Machine-learning estimates, not calculations

Calculations on the tetragonal Zr5Te4(110)/orthorhombic RuB2(100) interface with ML-r²SCAN+rVV10 yield an ideal work of separation of 1.87 J m-2. Calculations on TiAl(101) on NiSi(210) (MnP structure) with ML-r²SCAN+rVV10 (remark: this method has passed no lab check, and failed one on pairs that react) yield an ideal work of separation of 3.34 J m-2. Calculations on the cubic BeTe(100)/cubic CsPbCl3(100) interface with ML-r²SCAN+rVV10 yield an ideal work of separation of 0.98 J m-2. Calculations on the cubic LiGa(111)/cubic BeSe(100) interface with ML-r²SCAN+rVV10 (remark: this method failed a lab check: work of separation) yield an ideal work of separation of 1.03 J m-2. With ML-r²SCAN+rVV10, we obtain for Os(0001) on an anti-CdI2-structured Nb2C(01−12) substrate (remark: this method has passed no lab check, and failed one on pairs that react) an ideal work of separation of 4.27 J m-2. With ML-r²SCAN+rVV10, we obtain for Ce(111) on a fluorite-structured NiSi2(110) substrate (remark: this method has passed no lab check, and failed one on pairs that react) an ideal work of separation of 3.02 J m-2. With ML-r²SCAN+rVV10, we obtain for the hexagonal HfB2(10-11)/cubic HfO2(110) interface (remark: this method failed a lab check: work of separation) an ideal work of separation of 2.03 J m-2. Calculations on the hexagonal Pt2B(10-10)/orthorhombic TiGe2(111) interface with ML-r²SCAN+rVV10 yield an ideal work of separation of 2.5 J m-2. With ML-r²SCAN+rVV10, we obtain for the orthorhombic Pd3S(001)/tetragonal Cr5B3(001) interface an ideal work of separation of 4.06 J m-2. With ML-r²SCAN+rVV10, we obtain for the cubic ErMg(110)/cubic Si(110) interface (remark: this method failed a lab check: work of separation) an ideal work of separation of 3.1 J m-2. Calculations on I4/mcm Pt3Ge(211) on P42/mnm MgF2(101) with ML-r²SCAN+rVV10 (remark: this method failed a lab check: work of separation) yield an ideal work of separation of 0.52 J m-2. Calculations on the cubic OsSi(110)/monoclinic As2S3(010) interface with ML-r²SCAN+rVV10 yield an ideal work of separation of 0.98 J m-2. Calculations on the cubic CoCr2O4(110)/orthorhombic Bi2Al4O9(100) interface with ML-r²SCAN+rVV10 yield an ideal work of separation of 1.54 J m-2. Calculations on Cmcm ScGe2(021) on F-43m CuI(110) with ML-r²SCAN+rVV10 (remark: this method failed a lab check: work of separation) yield an ideal work of separation of 0.79 J m-2. Calculations on the cubic Nb(110)/tetragonal Ba2Nb5O9(001) interface with ML-r²SCAN+rVV10 yield an ideal work of separation of 2.24 J m-2. With ML-r²SCAN+rVV10, we obtain for the cubic YPt3(111)/hexagonal Pt2Ge(11-21) interface an ideal work of separation of 3.1 J m-2.